Surrogate-model predictions

surrogate HSE06 run on rhombohedral perovskite LaAlO3, first-neighbour pair formed by a single Mn interstitial and Sr occupying one Al site finished: energy lowering upon pairing, Sr_Al(-1) + Mn_i(-1) → Sr_Al–Mn_i(-2) = 0.1 eV
ML-estimated HSE06 run on α-Al2O3, substitutional Hf on the Al sublattice beside Ca substituting for Al finished: energy released by the reaction Ca_Al(-1) + Hf_Al(+1) → Ca_Al–Hf_Al(0) = 0.72 eV
estimated HSE06 run on ZrSiO4 (I41/amd), Sr at a site normally held by Zr next to a vacancy on the Si sublattice finished: binding energy (positive if they attract) (Sr_Zr(-2) + v_Si(-1) → Sr_Zr–v_Si(-3)) = 0.18 eV
ML-estimated HSE06 run on litharge-type SnO, nearest-neighbour pair of a single H interstitial and the Cl_i defect finished: binding energy for E_F pinned at the valence band's top = 0.17 eV